- Fe₄Cu₇AgIr₃Rh₂ in P-1, triclinic: ML-DFT-r2SCAN bulk modulus K 195 GPa
- BaMn₃Si₇ in R-3c, rhombohedral: ML-DFT-r2SCAN bulk modulus K 112 GPa
- PdInTe₄ in C2/m, monoclinic: ML-DFT-r2SCAN bulk modulus K 45.7 GPa
- NbAg₂Rh₃ in P4/mmm, tetragonal: ML-DFT-r2SCAN bulk modulus K 179 GPa